compound & symmetry & theory & max. energy harvesting FoM [GPa] \\
\hline
Hf$_{3}$GeO$_{8}$ & I$\bar{4}$2m, #121 & ML-r2SCAN & 45.01 \\
Zn$_{2}$CaSe$_{3}$ & Cc, #9 & ML-r2SCAN+rVV10 and r2SCAN & 3.51 \\